Machine-learning estimates, not calculations

Task: estimate the surrogate r2SCAN+rVV10 result for monoclinic NdSe<sub>2</sub>(100)/tetragonal AlInP<sub>2</sub>(112) [zincblende (110)].
Answer: W<sub>sep</sub> 0.61 J m⁻²

Task: estimate the surrogate r2SCAN+rVV10 result for hexagonal Sc<sub>5</sub>Si<sub>3</sub>(10-10)/rhombohedral MoB<sub>2</sub>(10-14).
Answer: W<sub>sep</sub> 3.78 J m⁻²